At the ML-HSE06+SOC level, an InP/Hg0.3125Mg0.6875S0.875Te0.125 heterostructure grown on InP(110) (remark: this method failed a lab check) shows a hole barrier from the first layer into the second of 0.64 eV. At the ML-HSE06+SOC level, a CdTe/Hg0.375Cd0.625S0.25Te0.75 heterostructure grown on CdTe(001) (remark: this method failed a lab check) shows a hole barrier from the first layer into the second of -0.12 eV. At the ML-HSE06+SOC level, an In0.625Al0.1875Ga0.1875As/MgS heterostructure grown on In0.3125Al0.6875As0.875P0.125(001) (remark: this method failed a lab check) shows a hole barrier from the first layer into the second of 2.42 eV. According to ML-HSE06+SOC, an AlGaSb (37.5% Al)/GaAsSb (75% Sb) heterostructure grown on InP(110) (remark: this method failed a lab check) has a hole barrier from the first layer into the second of 0.08 eV.